OH6N2 (P2/m, monoclinic) by ML-r2SCAN+rVV10 => effective mass of electrons 0.61 m_e
Fr2Rb4Zn2O5 (C2/m, monoclinic) by ML-r²SCAN => effective mass of electrons 0.37 m_e
Tl2PbSnCl6 (R-3, rhombohedral) by ML-r2SCAN+rVV10 => effective mass of electrons 0.59 m_e
Rb2P4O9 (Pbcm, orthorhombic) by ML-r2SCAN+U => effective mass of electrons 1.81 m_e
YMn2NbO8 (C2) by ML-r2SCAN+U => effective mass of electrons 2.8 m_e
Rb3Ca2NpSe6 (C2/m) by ML-r2SCAN+rVV10 => effective mass of electrons 4.4 m_e
Y2GaSbO7 (Imma, orthorhombic) by ML-r²SCAN => effective mass of electrons 0.41 m_e
Rb3Cu6PbBr5Cl6 (P21212) by ML-r2SCAN+rVV10 => effective mass of electrons 0.73 m_e
Nb2Si2O8(SO4) (Cc, monoclinic) by ML-r²SCAN => effective mass of electrons 7.4 m_e
CeIn3S2Br8Cl3 (P-1, triclinic) by ML-r2SCAN+rVV10 => effective mass of electrons 48 m_e
VNi2S4 (C2/c) by ML-r2SCAN+U => effective mass of electrons 1.16 m_e
CaMn3Ag8O8 (Cc, monoclinic) by ML-r²SCAN => effective mass of electrons 0.60 m_e
BaCaAl4Si4O16 (P-3, trigonal) by ML-r2SCAN+rVV10 => effective mass of electrons 0.49 m_e
TlTaF6 (R-3m) by ML-r²SCAN => effective mass of electrons 5.2 m_e
Ra5CaS6 (C2/m, monoclinic) by ML-r2SCAN+rVV10 => effective mass of electrons 0.44 m_e
Si21H14F2S2 (P-1, triclinic) by ML-r2SCAN+rVV10 => effective mass of electrons 0.98 m_e